Machine-learning estimates for known or invented materials (not calculations):

GeMgN$_4$SiZn (space group I4/mmm, no. 139); ML-r2SCAN; electronic permittivity by r2SCAN 5.13
Fr2TcF6 (space group P-3m1); ML-r²SCAN0; electronic permittivity 2.31